## Pb2SiO4 in Pnc2
ML-r2SCAN shifted to the HSE06 gap results
predicted blueshift of the absorption onset from the bandgap: 0.35 eV